Surrogate-model predictions

| Compound | Functional | Remark | Work of separation [J/m²] |
|---|---|---|---|
| film of Pnma PtSi(100) on P6₃/mmc PtSn(101̄1) | estimated r²SCAN+rVV10 | - | 2.6 |
| film of R3̄c NaNO₃(101̄4) on Fm3̄m CaO(100) | estimated r²SCAN+rVV10 | - | 0.3 |
| TiN(001) on calcium hexaboride-structured LaB₆(111) | estimated r²SCAN+rVV10 | this method has passed no lab check, and failed one on pairs that react | 1 |
| film of F4̄3m SiC(111)B on C2/c SrAl₄O₇(110) | estimated r²SCAN+rVV10 | - | 2.4 |
| film of P6₄22 TaSi₂(101̄0) on Fm3̄m Pd(110) | estimated r²SCAN+rVV10 | - | 5.1 |
| film of Fm3̄m LaSe(100) on Fd3̄m MgCu₂(111) | estimated r²SCAN+rVV10 | - | 1.7 |
| film of I4/mmm TiH₂(112) on P4/nmm Ta₂Se(001) | estimated r²SCAN+rVV10 | - | 1 |
| film of P6₃/mmc Sr(101̄0) on P6₃mc BeO(101̄0) | estimated r²SCAN+rVV10 | this method failed a lab check: work of separation | 0.7 |
| film of R3̄m NaTmS₂(0001) on Fm3̄m Li₂S(111) | estimated r²SCAN+rVV10 | - | 0.6 |
| film of R3̄m Sb(011̄5) on Fm3̄m HoTe(100) | estimated r²SCAN+rVV10 | - | 0.8 |
| Cd(0001) on TiO₂(001) (anatase type) | estimated r²SCAN+rVV10 | this method failed a lab check: a work of adhesion's change between two substrates | 0.5 |
| film of P6₃/mmc AuSn(0001) on Fm3̄m Ir₂P(111) | estimated r²SCAN+rVV10 | - | 2.4 |